Estimated by a model fitted to DFT

When a nearest-neighbor P<sub>W</sub>–Si<sub>W</sub> pair in 2H-tungsten diselenide is calculated with ML-estimated HSE, the binding energy of the complex for (P<sub>W</sub>–Si<sub>W</sub>)<sup>0</sup> from P<sub>W</sub><sup>0</sup> + Si<sub>W</sub><sup>0</sup> (positive means attraction) is 0.32 eV.
We ran estimated HSE on interstitial Fe next to interstitial H in alpha-Al2O3 (R-3c) and found that its binding energy of the complex for (Fe<sub>i</sub>–H<sub>i</sub>)<sup>+4</sup> from Fe<sub>i</sub><sup>+3</sup> + H<sub>i</sub><sup>+1</sup> (positive means attraction) is -1 eV.
When a nearest-neighbor Al<sub>Mo</sub>–Br<sub>S</sub> pair in 2H-molybdenum disulphide (P6<sub>3</sub>/mmc) is calculated with ML-HSE, the binding energy of the complex for neutral defects (positive means attraction) is 2.17 eV.
When a nearest-neighbor C<sub>O</sub>–Na<sub>i</sub> pair in cubic scandia is calculated with estimated HSE, the binding energy of the complex for (C<sub>O</sub>–Na<sub>i</sub>)<sup>-1</sup> from C<sub>O</sub><sup>-2</sup> + Na<sub>i</sub><sup>+1</sup> (positive means attraction) is 0.98 eV.
We ran ML-HSE on Br on N's site next to Y on Ga's site in wurtzite GaN (P63mc) and found that its binding energy of the complex for (Br<sub>N</sub>–Y<sub>Ga</sub>)<sup>+2</sup> from Br<sub>N</sub><sup>+2</sup> + Y<sub>Ga</sub><sup>0</sup> (positive means attraction) is 0.07 eV.
We ran ML-estimated HSE on Be on Si's site next to Pt on Si's site in 4H-SiC (P63mc) and found that its binding energy of the complex for Fermi energy at mid-gap (positive means attraction) is 0.17 eV.
We ran surrogate HSE on a vacancy of Si next to interstitial K in α-quartz SiO2 (P3221) and found that its binding energy of the complex for (V<sub>Si</sub>–K<sub>i</sub>)<sup>-2</sup> from V<sub>Si</sub><sup>-3</sup> + K<sub>i</sub><sup>+1</sup> (positive means attraction) is 5.12 eV.
We ran ML-predicted HSE on Mn on Ge's site next to P on Ge's site in alpha-quartz GeO2 (P3121) and found that its binding energy of the complex for (Mn<sub>Ge</sub>–P<sub>Ge</sub>)<sup>0</sup> from Mn<sub>Ge</sub><sup>-1</sup> + P<sub>Ge</sub><sup>+1</sup> (positive means attraction) is 1.19 eV.
When a nearest-neighbor Ag<sub>Si</sub>–K<sub>Si</sub> pair in silicon (Si) is calculated with ML-estimated HSE, the binding energy of the complex for (Ag<sub>Si</sub>–K<sub>Si</sub>)<sup>+1</sup> from Ag<sub>Si</sub><sup>0</sup> + K<sub>Si</sub><sup>+1</sup> (positive means attraction) is 2.34 eV.
When Li on Ga's site next to interstitial O in β-Ga2O3 (C2/m) is calculated with ML-estimated HSE, the binding energy of the complex for neutral defects (positive means attraction) is 2.1 eV.
We ran ML-HSE on S on As's site next to Y on Ga's site in zinc-blende GaAs (F-43m) and found that its binding energy of the complex for (S<sub>As</sub>–Y<sub>Ga</sub>)<sup>+1</sup> from S<sub>As</sub><sup>+1</sup> + Y<sub>Ga</sub><sup>0</sup> (positive means attraction) is 0.33 eV.
We ran estimated HSE on C on N's site next to Mn on Al's site in wurtzite AlN (P63mc) and found that its binding energy of the complex for (C<sub>N</sub>–Mn<sub>Al</sub>)<sup>-1</sup> from C<sub>N</sub><sup>-1</sup> + Mn<sub>Al</sub><sup>0</sup> (positive means attraction) is 0.71 eV.
When W migration by the interstitial mechanism in SnO2 (P42/mnm) (rutile, charge +1) is calculated with ML-r²SCAN, the migration barrier is 1.41 eV.
We ran ML-HSE on a nearest-neighbor Nb<sub>Si</sub>–Ni<sub>i</sub> pair in zinc-blende Si<sub>0.5</sub>Ge<sub>0.5</sub> (F-43m) (ordered alloy) (remark: shallow levels aren't counted) and found that its (+1/0) level's depth below the conduction band minimum is 0.71 eV.
We ran ML-HSE on a nearest-neighbor As<sub>Ge</sub>–Ni<sub>i</sub> pair in germanium (Ge) and found that its binding energy of the complex for neutral defects (positive means attraction) is -0.01 eV.
When a nearest-neighbor Sc<sub>Si</sub>–V<sub>N</sub> pair in β-silicon nitride is calculated with surrogate HSE (remark: shallow levels aren't counted), the (-1/-2) level relative to the valence band maximum is 3.85 eV.
When a nearest-neighbor In<sub>Zr</sub>–P<sub>Zr</sub> pair in m-zirconium dioxide is calculated with ML-HSE, the binding energy of the complex for neutral defects (positive means attraction) is 4.24 eV.
We ran ML-estimated HSE on a nearest-neighbor As<sub>O</sub>–B<sub>Si</sub> pair in hafnon (hafnium orthosilicate) (remark: shallow levels aren't counted) and found that its (+1/0) level relative to the valence band maximum is 2.73 eV.
We ran estimated HSE on a nearest-neighbor C<sub>O</sub>–N<sub>i</sub> pair in cubic indium(III) oxide and found that its binding energy of the complex for neutral defects (positive means attraction) is 3.14 eV.
When Ru hopping between interstitial positions in zinc(II) oxide (ZnO) (q=+1) is calculated with ML-HSE, the migration barrier is 0.87 eV.
We ran ML-estimated HSE on a nearest-neighbor Ga<sub>La</sub>–Ta<sub>La</sub> pair in A-lanthana (remark: shallow levels aren't counted) and found that its (-2/-4) level's depth below the conduction band minimum is 0.13 eV.
We ran ML-estimated r²SCAN on Ti hopping between interstitial positions in monoclinic hafnia (q=0) and found that its migration barrier is 2.62 eV.
When the F–vacancy pair moving on the O sublattice in rutile titania (q=+3) is calculated with ML-estimated HSE, the migration barrier is 1.13 eV.
We ran surrogate HSE on a nearest-neighbor As<sub>Al</sub>–As<sub>O</sub> pair in rhombohedral perovskite LAO and found that its binding energy of the complex for neutral defects (positive means attraction) is 1.78 eV.